Surrogate-model predictions

compound & system & method & result \\
\hline
hexagonal La$_{2}$O$_{3}$ & carbon on the lanthanum site complexed with yttrium on the lanthanum site & ML-estimated HSE06 hybrid DFT & binding energy E$_{b}$ (neutral defects, > 0 is attractive) 0.36 eV \\
antiferrodistortive SrTiO$_{3}$ & beryllium interstitial complexed with a cobalt interstitial & ML-estimated HSE06 hybrid DFT & binding energy E$_{b}$ ($\mathrm{Be_{i}}$[2+] + $\mathrm{Co_{i}}$[0] ⇌ ($\mathrm{Be_{i}}$–$\mathrm{Co_{i}}$)[2+], > 0 is attractive) 0.07 eV \\